compound	symmetry	functional	R(550 nm) [%]
intermetallic ZrTi$_{10}$Nb	Cmmm	ML-r²SCAN	54